Surrogate-model predictions for real and hypothetical materials (not calculations).

- P6/mmm YSi2(11-20) on Ama2 Sr2GeSe4(010): ML-r²SCAN+rVV10 with HSE06 band edges (remark: this method failed a lab check) Schottky barrier height for electrons 0.84 eV
- monoclinic Ag2SiS3(001) covered by tetragonal Ta2Si(101): ML-r²SCAN+rVV10 with HSE06 band edges (remark: this method failed a lab check) Schottky barrier height for electrons 0.97 eV
- cubic InSb(110) covered by orthorhombic Pd3Te2(110): ML-r²SCAN+rVV10 with HSE06 band edges (remark: this method failed a lab check) Schottky barrier height for electrons -0.12 eV
- monoclinic Ba2Bi2O5(100) covered by hexagonal Zr(0001): ML-r²SCAN+rVV10 with HSE06 band edges (remark: this method failed a lab check) Schottky barrier height for electrons 0.64 eV